Surrogate-model predictions

According to ML-estimated r2SCAN+rVV10, a hexagonal TaSi$_2$(10$\bar{1}$1)/monoclinic CoGe(100) junction has an ideal work of separation of 3.15 J/m2.

At the ML-estimated r2SCAN+rVV10 level, a hexagonal SrAg$_5$(11$\bar{2}$1)/C15 YPt$_2$(110) junction shows an ideal work of separation of 2.36 J/m2.